β-(Al0.75Ga0.25)2O3/β-(In0.125Ga0.875)2O3 interface grown on β-Al1.5Ga0.5O3(010) by an ML model of a dielectric-dependent hybrid+SOC (remark: this method failed a lab check) => conduction band discontinuity ΔEc (positive if higher in β-In0.25Ga1.75O3) -1.90 eV
PbSn0.5Ti0.5O3/KTaO3 interface grown on NaTa0.25Nb0.75O3(001) by an ML model of a dielectric-dependent hybrid+SOC (remark: this method failed a lab check) => conduction band discontinuity ΔEc (positive if higher in KTaO3) -0.33 eV